{"compound": "monoclinic Ag2CdSiSe2S2", "space_group": "C2", "system": "N atom occupying a Se lattice site (N_Se)", "method": "ML-DD-RSH-CAM", "remark": "further charges may be stable", "acceptor ionization energy (0/1−) [eV]": 0.69}